Read every value below as a machine-learned estimate of what the stated method would give, not as a calculation or measurement. Some random noise has been added.

The ML-predicted r2SCAN+rVV10 result for the relaxed separation energy per unit area of Cr(110) on Zr-terminated Zr2SnC(0001) (211 MAX structure) with chlorine at 3/4 monolayer coverage trapped beneath the film (remark: this method has passed no lab check, and failed one on pairs that react) is about 1.11 J/m^2.
In this work, the work of separation after relaxation for ZrO2(-111) (baddeleyite structure) covered first with fluorine impurities at 6.8e14 cm⁻² and then with Re(0001) (remark: not checked against measurements) at the ML-predicted DFT-r2SCAN level is 1.49 J/m^2.
System: a nearest-neighbor B_Ge–Na_i pair in diamond-cubic Ge; functional: ML-predicted DFT-HSE06; complex binding energy (energy cost of separating the pair) for neutral defects: 0.72 eV.
If ML-predicted DFT-r2SCAN is used for the lithium interstitial at the interface of SiGe(110) with an overlayer of GdSi (remark: an idealized interface), the resulting minimum segregation energy (interface minus semiconductor interior, at the most favourable site) is -0.42 eV.
When Pt(Ge)–S(i) in zinc-blende GeSi (ordered mixed crystal) is treated with ML-predicted DFT-HSE06, the binding energy (neutral defects, positive = bound) is 0.4 eV.
ML-predicted DFT-r2SCAN predicts the segregation energy per atom (most stable interface position minus a position inside the semiconductor) for the S_i defect at the interface that Ge(111) forms with Ru (remark: an idealized interface) to be about -2.89 eV.
With exchange and correlation described by ML-predicted DFT-r2SCAN, the work of separation for Rh(001) deposited over chlorine at 0.33 monolayer coverage on ZnAl2O4(001) (spinel structure) (remark: not checked against measurements) is 0.01 J/m^2.
Note on the ruthenium–beryllium complex (Ru(i)–Be(Zn)) in zinc-blende ZnTe: binding energy (energy released on pairing) for neutral pair from neutral constituents with ML-predicted DFT-HSE06 is about 0.58 eV.
The ML-predicted DFT-HSE06 functional places the E_bind (neutral pair from neutral constituents, energy released on pairing) for a defect pair of scandium on the germanium site and carbon on the germanium site in zinc-blende Si0.5Ge0.5 (ordered alloy) at 0.36 eV.
